ML estimates for known or invented materials.

When Nd2TeO6 (space group P2_12_12_1, no. 19) is calculated with ML-DFT-r2SCAN, the minimum lattice thermal conductivity is 1.08 W/(m K).
When CsKGa2O4 (space group Pbca) is calculated with ML-r2SCAN+rVV10, the electron density of states mass is 0.37 m_e.
We ran ML-r2SCAN+rVV10 on Nd5Sn2Bi2 (space group Cmce, no. 64) and found that its lowest plasma frequency is 1.38 eV.
We ran ML-DFT-r2SCAN on PtPdAg (space group P4/nmm, no. 129) and found that its highest plasma frequency is 6.56 eV.
When MnCoNiSi (space group F-43m) is calculated with ML-DFT-r2SCAN, the daylight through a 10 nm film is 28.0 %.
When C8H8Ag2N4O5Te (space group P-1, no. 2) is calculated with ML-r2SCAN + spin-orbit coupling, the valence spin splitting is 0.00 meV.
When Sc6SiSbTe9 (space group I4/m) is calculated with ML-r2SCAN+rVV10, the cohesive energy with spin-orbit coupling is 4.29 eV/atom.
When Rh4IrGa5 (space group P4/mmm, no. 123) is calculated with ML-DFT-r2SCAN, the Debye temperature is 355 K.
We ran ML-r2SCAN+rVV10 on Sm2Te6MoPbO19 (space group P3c1, no. 158) and found that its electron mass (in the ab plane) is 4.0 m_e.
When Ca3Gd4SO11 (space group Amm2, no. 38) is calculated with ML-r2SCAN + spin-orbit coupling, the conduction spin splitting is 0.0 meV.
When CaLaIn2Cu6Pd6 (space group P4/mmm, no. 123) is calculated with ML-DFT-r2SCAN, the elastic constant (C12) is 85 GPa.
When K2RbAl3F12 (space group R-3m, no. 166) is calculated with ML-r2SCAN + spin-orbit coupling, the conduction spin splitting coefficient α is 0.0000 eV Å.
We ran ML-DFT-r2SCAN on HfVSi (space group I4_1md, no. 109) and found that its cohesive energy is 5.92 eV/atom.
We ran ML-DFT-r2SCAN on LaCo2Ga5 (space group P4/mmm) and found that its volume is 17.1 Å³ per atom.
We ran ML-r2SCAN+rVV10 shifted to the HSE06 gap on H6RhS2N2O4 (space group C2/m) and found that its onset of direct absorption at 1 per μm is 2.69 eV.
We ran ML-DFT-r2SCAN on NaCdSnSb (space group P61) and found that its net moment is 0.000 μB per atom.